| Compound | Space group | Case | Functional | Remark | Result |
|---|---|---|---|---|---|
| strontium bismuth aluminum oxide (Sr3BiAlO6) | P21/c, #14 | (100) face | ML-r2SCAN | - | γ_surf 0.62 J m-2 |
| Ga | P63/mmc, #194 | dilute-limit Cu incorporation | ML-r2SCAN | - | solution energy referenced to the solute's elemental chemical potential 0.25 eV |
| junction between β-AlIn0.25Ga0.75O3 and β-Al0.5In0.25Ga1.25O3, (001) orientation, at the in-plane lattice constant of β-In0.25Ga1.75O3 | - | - | an ML model of a dielectric-dependent hybrid + SOC | this method failed a lab check | band offset VBM(first layer) − VBM(second layer) -0.19 eV |
| Gd2GeBr2 | R-3m | - | ML-HSE06+D3 | - | heat of formation -1.63 eV per atom |
| Sc-V-Ru compound ScV2Ru3 | P4/mmm, #123 | - | ML-r2SCAN | - | shear modulus 98 GPa |
| In (101) on SrO (110) | - | - | ML-r2SCAN+rVV10 | this method failed a lab check | reversible work per unit area to separate the interface into two free surfaces 1.27 J m-2 |
| Sr3Si2As4 | C2/c, #15 | Ge_As defect | ML-r2SCAN+rVV10 with HSE06 band edges | further charges may be stable | E(+/0) - E_VBM 0.14 eV |
| scandium niobium aluminum carbide (Sc4Nb2Al3C3) | C2/c, #15 | - | ML-r2SCAN, quasi-harmonic to first order | - | average linear CTE at 300 K (r2SCAN) 7.8 ×10⁻⁶ K⁻¹ |